crystal  symmetry  theory  remark  result
InxAl1−xAs (x = 0.0625)/Al0.5Ga0.5As0.6875P0.3125 interface on a (110) AlAs0.9375P0.0625 substrate  -  ML-HSE06 + SOC  this method failed a lab check  CBM of the second layer relative to the first layer 0.17 eV
Fd-3m Si (100) on top of Ibam SiS2 (010), coincidence cell 2  -  ML-r²SCAN+rVV10  this method failed a lab check  interface separation energy 0.32 J/m2
Sr2BiGa3O8  R3m  ML-HSE06  -  optical dielectric constant 3.42
amorphous Zn60Hf28In12 oxide  -  ML-r²SCAN+rVV10  a learned potential made the glass  density 7.09 g/cm^3
a-Al2O3 covered by crystalline V3TiN4  -  ML-r²SCAN  a learned potential made the glass; this method failed a lab check  effective work function (EWF) 3.77 eV
amorphous Zr48H52 at 2.551 g/cm³  -  ML-r²SCAN+rVV10  a learned potential made the glass  formation energy per atom (E_form) -0.36 eV per atom
a-Ge14As24Se21S41  -  an ML model of a learned potential  -  density 3.24 g/cm^3
Fm-3m Pt (111) on top of Cmcm BaPdS2 (110)  -  ML-r²SCAN+rVV10  this method failed a lab check  interface separation energy 1.39 J/m2